Surrogate-model predictions

With surrogate hybrid DFT (HSE06), we obtain for a pair made of an interstitial Li atom and an interstitial H atom in hexagonal lanthana in P3̄m1 a binding energy Eb (positive if bound) for Hᵢ (q = -1) + Liᵢ (q = +1) ⇌ (Hᵢ-Liᵢ) (q = 0) of 0.31 eV.

Calculations on Ge on In's site next to Re on Zn's site in InGaZnO4 in P2/m (an ordered alloy) with ML-predicted hybrid DFT (HSE06) yield a binding energy Eb (positive if bound) for Ge_In (q = +1) + Re_Zn (q = +2) ⇌ (Ge_In-Re_Zn) (q = +3) of -0.54 eV.

Calculations on a pair made of Ba on the Al site and Ag on the Al site in alpha-aluminum oxide with estimated hybrid DFT (HSE06) yield a binding energy Eb (positive if bound) for Ag_Al (q = +1) + Ba_Al (q = +1) ⇌ (Ag_Al-Ba_Al) (q = +2) of 0.97 eV.

Calculations on Ga hopping between interstitial positions in wurtzite zinc oxide in P6₃mc (q=+1) with ML-estimated hybrid DFT (HSE06) yield a migration barrier of 0.85 eV.

With ML-estimated hybrid DFT (HSE06), we obtain for Ga on Mg's site next to P on Mg's site in MgO in Fm-3m a binding energy Eb (positive if bound) for Ga_Mg (q = 0) + P_Mg (q = -1) ⇌ (Ga_Mg-P_Mg) (q = -1) of 1.57 eV.

With estimated hybrid DFT (HSE06), we obtain for a pair made of an interstitial C atom and Si on the Ti site in anatase titanium dioxide a binding energy Eb (positive if bound) for neutral defects of 0.85 eV.

Calculations on a pair made of an interstitial N atom and a missing Hf atom in baddeleyite-type hafnia with ML-estimated hybrid DFT (HSE06) yield a binding energy Eb (positive if bound) for Fermi level at the host's own trapped hole's level of 2.82 eV.

Calculations on Ga on O's site next to O on Zr's site in monoclinic ZrO2 in P21/c with surrogate hybrid DFT (HSE06) yield a binding energy Eb (positive if bound) for Ga_O (q = -2) + O_Zr (q = -3) ⇌ (Ga_O-O_Zr) (q = -5) of 2.1 eV.

With estimated hybrid DFT (HSE06), we obtain for a pair made of Cl on the O site and C on the O site in alpha-quartz germania a binding energy Eb (positive if bound) for neutral defects of 2.36 eV.

With surrogate hybrid DFT (HSE06), we obtain for a pair made of an interstitial Fe atom and an interstitial C atom in diamond cubic silicon a binding energy Eb (positive if bound) for Cᵢ (q = 0) + Feᵢ (q = 0) ⇌ (Cᵢ-Feᵢ) (q = 0) of 1.5 eV.

With ML-hybrid DFT (HSE06), we obtain for a pair made of Sn on the B site and a N-on-B antisite in hexagonal boron nitride (remark: shallow levels aren't counted) a (2+/+) charge transition level above the VBM of 0.71 eV.

With ML-estimated hybrid DFT (HSE06), we obtain for interstitial Mn next to interstitial O in 3C-SiC in F-43m (remark: shallow levels aren't counted) a (+/0) charge transition level above the VBM of 2.01 eV.